Estimated by a model fitted to DFT

ML-estimated r2SCAN+rVV10 predicts that a magnesium metavanadate (001) [C2/m]/tin telluride (100) [Fm-3m] stack has a work of separation of 0.45 J/m². ML-estimated r2SCAN+rVV10 gives a cobalt distannide (100) [I4/mcm]/ruthenium dioxide (110) [P4_2/mnm] stack a work of separation of 1.65 J/m². ML-estimated r2SCAN+rVV10 predicts that Fm-3m Pd(111) on P42/mnm MgF2(101) (remark: this method failed a lab check: work of separation) has a work of separation of 0.63 J/m². ML-estimated r2SCAN+rVV10 gives La(001) on KBr(110) (rock salt structure) (remark: this method failed a lab check: a work of adhesion's change between two substrates) a work of separation of 0.47 J/m².